Surrogate-model predictions for materials that may not exist

Calculations on CdHgSeTe in R3m, rhombohedral with ML-HSE06 + spin-orbit coupling yield a hole effective mass mh* of 0.39 m0.
With ML-DFT (r2SCAN), we obtain for Ag3BrSe3Te in R3m, rhombohedral a hole effective mass mh* of 0.87 m0.